Crystal & Symmetry & Method & Result \\
\hline
HgZn3Ge12P3 & P-31m & ML-r2SCAN+rVV10 & heat of formation -0.02 eV atom⁻¹ \\
Zn2GeS4 & I-4 & ML-r2SCAN+rVV10 & bulk elastic modulus 54 GPa \\